Formula, Functional, Remark, Estimated bandgap energy with band tails included [eV]
amorphous Al₂O₃-MgO-SiO₂-Ta₂O₅ (molar ratio 26:35.1:35.1:3.9), ML-HSE06, a learned potential made the glass, 5.32